# Surrogate-model predictions for known or invented materials (not calculations)

[ML-r2SCAN+rVV10] TcNiAs (Pnma): crystal binding energy relative to isolated atoms = 5.04 eV/atom
[ML-DFT-r2SCAN] Cs2Fe8Lu4O19 (C2): crystal binding energy relative to isolated atoms = 5.66 eV/atom
[ML-DFT-r2SCAN] Al3MnRh2 (P4/mmm): crystal binding energy relative to isolated atoms = 4.99 eV/atom
[ML-DFT-r2SCAN] FeGaRu (Pbcm): crystal binding energy relative to isolated atoms = 4.75 eV/atom
[ML-DFT-r2SCAN] Ge5Ir11 (I422): crystal binding energy relative to isolated atoms = 6.20 eV/atom
[ML-DFT-r2SCAN] GeNbOs (P4/nmm): crystal binding energy relative to isolated atoms = 6.39 eV/atom
[ML-r2SCAN+rVV10] BaS9Sb8Se6Te (Pmc21): crystal binding energy relative to isolated atoms = 3.25 eV/atom
[ML-DFT-r2SCAN] InO6SeTa (P42nm): crystal binding energy relative to isolated atoms = 5.17 eV/atom
[ML-DFT-r2SCAN] AsGe2Mn (Immm): crystal binding energy relative to isolated atoms = 3.47 eV/atom
[ML-DFT-r2SCAN] La8In2Ge4RuPt2 (Cmmm): crystal binding energy relative to isolated atoms = 4.97 eV/atom
[ML-DFT-r2SCAN] Ag7LiPd4Pt4S16 (P4/mnc): crystal binding energy relative to isolated atoms = 3.76 eV/atom
[ML-DFT-r2SCAN] AlGe2Mg (R-3m): crystal binding energy relative to isolated atoms = 3.25 eV/atom
[ML-DFT-r2SCAN] Cu4Ni2Ti3 (P4/mbm): crystal binding energy relative to isolated atoms = 4.52 eV/atom
[ML-r2SCAN+rVV10] PbC10O2N2Cu10Cl4 (P-1): crystal binding energy relative to isolated atoms = 5.09 eV/atom
[ML-r2SCAN+rVV10] B3O6Sc (Pnna): crystal binding energy relative to isolated atoms = 6.91 eV/atom
[ML-DFT-r2SCAN] Ca2Cu3MgSn4 (P-4m2): crystal binding energy relative to isolated atoms = 3.37 eV/atom
[ML-r2SCAN+rVV10] C15H18ClF2NO (C2): crystal binding energy relative to isolated atoms = 4.70 eV/atom
[ML-r2SCAN+rVV10] C2H14F4O5SZr (P-1): crystal binding energy relative to isolated atoms = 4.10 eV/atom
[ML-DFT-r2SCAN] Al2Hf4Pd5Pt7 (P63/m): crystal binding energy relative to isolated atoms = 6.26 eV/atom
[ML-r2SCAN+rVV10] As7H15NO10Zn (P-1): crystal binding energy relative to isolated atoms = 3.51 eV/atom
[ML-DFT-r2SCAN] Sc2Pd4GaPt (P-3m1): crystal binding energy relative to isolated atoms = 5.04 eV/atom
[ML-DFT-r2SCAN] AgAlGeS3 (Cmcm): crystal binding energy relative to isolated atoms = 3.82 eV/atom
[ML-DFT-r2SCAN] CaP2PdTe (C2/m): crystal binding energy relative to isolated atoms = 3.83 eV/atom
[ML-r2SCAN+rVV10] H3NbSn2Ta4 (C2/m): crystal binding energy relative to isolated atoms = 5.64 eV/atom